A fitted model's guesses for real and hypothetical materials (not calculations).

We ran ML-hybrid DFT (HSE06) on Ni3LaSc2Ti2O12 (P1) and found that its predicted E_g is 1.20 eV.
We ran ML-HSEsol on PtZr2Se5 (R-3m) and found that its predicted E_g is 0.00 eV.
We ran ML-HSEsol on Hg16Cd16Te31Se (C2) and found that its predicted E_g is 0.76 eV.
We ran ML-DD-r2SCANH with spin-orbit coupling on RbMnBi (P4/nmm) and found that its predicted E_g is 1.15 eV.
When Be3CuPo4 (Pmn21) is calculated with ML-HSE06+D3, the predicted E_g is 0.00 eV.
When MgCd2P2 (P-3m1) is calculated with ML-hybrid DFT (HSE06), the predicted E_g is 1.11 eV.
When LiBa2AlS4 (P21/m) is calculated with ML-hybrid DFT (HSE06), the predicted E_g is 3.14 eV.
We ran ML-GW (G0W0@HSE06) on Cu2InGaSe4 (I-42m) and found that its predicted E_g is 0.73 eV.
When K2GeP2 (Ibam) is calculated with ML-hybrid DFT (HSE06), the predicted E_g is 1.87 eV.
We ran ML-hybrid DFT (HSE06) on Ta8B11 (Imm2) and found that its predicted E_g is 0.00 eV.
We ran ML-hybrid DFT (HSE06) on Os2TaCu (Fm-3m) and found that its predicted E_g is 0.00 eV.
When Y6Ni6As3N4 (Cmcm) is calculated with ML-hybrid DFT (HSE06), the predicted E_g is 0.00 eV.